Approximate values from a learned model for materials that may not exist (not simulated directly)

| compound | symmetry | theory | remark | result |
|---|---|---|---|---|
| monolayer InSe on Sb(01-12) | - | ML-r2SCAN+rVV10 with HSE06 band edges | this method failed a lab check | barrier height Φ_Bn 0.28 eV |
| tetragonal Cs2Cu3SbTePb3Se4 | No. 87 | ML-r2SCAN+D4 | - | predicted bandgap energy 0.57 eV |